{"formula": "LaGa3In4O12", "sg": "R32", "case": "temp. 300 K", "xc": "ML-r²SCAN", "percentage contribution of tunneling to thermal conductivity": 11}
{"formula": "Sn3NiCu2S8", "sg": "R-3m", "case": "(0001) face, from the bulk band edges", "xc": "ML-r2SCAN+rVV10", "electron affinity χ [eV]": 5.0}